Machine-learning estimates, not calculations

SnO2(101) [P42/mnm] grown on Si3N4(10-10) [P63/m]
functional: estimated r2SCAN+rVV10
work of separation: 2.03 J/m²

Fm-3m Ag(110) on Cmce P(010)
functional: estimated r2SCAN+rVV10
remark: this method failed a lab check: work of separation
work of separation: 1.02 J/m²